Approximate values from a learned model for possibly hypothetical materials (not calculations).

ML-r²SCAN run on Sc-Ta-Sn compound ScTaSn4 (F-43m, no. 216) finished: imaginary part of the interband dielectric function at 0.75 eV = 42
ML-r²SCAN run on Ni5Pt7Pb4 (P3) finished: imaginary part of the interband dielectric function at 0.75 eV = 66
ML-r²SCAN run on Ba-Au-Ag compound Ba3AuAg (Cmmm, no. 65) finished: imaginary part of the interband dielectric function at 0.75 eV = 33
ML-r²SCAN run on Y-Zr-Sc-Pt compound Y3Zr3Sc4Pt8 (Pm-3m, no. 221) finished: imaginary part of the interband dielectric function at 0.75 eV = 48
ML-r²SCAN run on barium yttrium copper germanide (Ba2Y4CuGe10) (R-3, no. 148) finished: imaginary part of the interband dielectric function at 0.75 eV = 41
ML-r²SCAN run on ytterbium gold germanide (YbAuGe) (P6_3mc, no. 186) finished: imaginary part of the interband dielectric function at 0.75 eV = 30
ML-r²SCAN run on ZrTi2Si2 (P4/mbm) finished: imaginary part of the interband dielectric function at 0.75 eV = 34
ML-r²SCAN run on Ca2ZrAu3Sb4 (P-4m2) finished: imaginary part of the interband dielectric function at 0.75 eV = 17
ML-r²SCAN run on NiPd2Au (Pmmn) finished: imaginary part of the interband dielectric function at 0.75 eV = 53
ML-r²SCAN run on ScPt4Ru (F-43m) finished: imaginary part of the interband dielectric function at 0.75 eV = 79
ML-r²SCAN run on Nb-W-Zn compound Nb2WZn9 (P4/mmm, no. 123) finished: imaginary part of the interband dielectric function at 0.75 eV = 28
ML-r²SCAN run on Sr-Pt-Ga compound Sr3PtGa3 (C2/m, no. 12) finished: imaginary part of the interband dielectric function at 0.75 eV = 38
ML-r²SCAN run on NaFe2B6Ru4 (R32) finished: imaginary part of the interband dielectric function at 0.75 eV = 34
ML-r²SCAN run on Cs-Pt-In compound Cs3Pt3In5 (P-6m2, no. 187) finished: imaginary part of the interband dielectric function at 0.75 eV = 22
ML-r²SCAN run on La-Pt-Al compound La3Pt2Al3 (Cmcm, no. 63) finished: imaginary part of the interband dielectric function at 0.75 eV = 51
ML-r²SCAN run on La-Ti-V compound LaTiV4 (F-43m, no. 216) finished: imaginary part of the interband dielectric function at 0.75 eV = 62